Rough figures, taken from calculations and perturbed at random

We ran approximate HSE06 on a nearest-neighbor pair of a H atom at an interstitial site and the As vacancy in cubic BAs (F-43m) (remark: v_As–H_i(-1) can rearrange into a lower defect; v_As–H_i can rearrange into a lower defect; v_As(0) can rearrange into a lower defect) and found that its fixed-charge binding energy (q = -1) is 3.68 eV.
We ran approximate HSE06 on Zn substituting for Al in the first coordination shell of N occupying one O site in alpha-Al2O3 (R-3c) and found that its binding energy at E_F = the conduction band's bottom is -1.07 eV.
When the 1NN complex of Sr on the Hf sublattice with N at a site normally held by O in monoclinic HfO2 (P21/c) is calculated with approximate HSE06 (remark: N_O–Sr_Hf(0) has rearranged away from the named sites; the host may rearrange around N_O–Sr_Hf(0); the host may rearrange around Sr_Hf(0)), the binding energy, neutral complex from neutral partners is 2.68 eV.
We ran approximate HSE06 on F on O's site next to N on O's site in rutile GeO2 (remark: F_O–N_O(+4) may not be converged) and found that its complex binding energy for total charge +4 is -0.2 eV.
When Ti on Hf's site next to a vacancy of Si in hafnon, HfSiO4 is calculated with approximate HSE06 (remark: Ti_Hf–v_Si can rearrange into a lower defect; v_Si can rearrange into a lower defect), the pair binding energy at total charge -3 is 1.51 eV.
We ran approximate HSE06 on Ge on Al's site next to a vacancy of Al in wurtzite AlN (P63mc) (remark: v_Al can rearrange into a lower defect) and found that its association energy for Ge_Al(+1) + v_Al(-2) → Ge_Al–v_Al(-1) is 1.61 eV.
When substitutional hafnium on the indium sublattice next to molybdenum in place of one indium atom in bixbyite In2O3 (Ia-3) is calculated with approximate HSE06, the neutral-state association energy is 0.3 eV.
When substitutional O on the S sublattice paired with Ta replacing a W atom in 2H-WS2 (P63/mmc) is calculated with approximate HSE06, the charge-neutral pair binding energy is 0.35 eV.